LaCdAl [No. 12] by ML-r2SCAN (remark: without LO-TO splitting) → highest-frequency Γ mode without LO–TO splitting 266 cm⁻¹
Cu3PS4 [I-42m] by ML-r2SCAN (remark: without LO-TO splitting) → highest-frequency Γ mode without LO–TO splitting 474 cm⁻¹
CePuTi2Te12 [P-1] by ML-r2SCAN+rVV10 (remark: without LO-TO splitting) → highest-frequency Γ mode without LO–TO splitting 236 cm⁻¹
CaSc4Si5O17 [No. 11] by ML-r2SCAN0 (remark: without LO-TO splitting) → highest-frequency Γ mode without LO–TO splitting 1164 cm⁻¹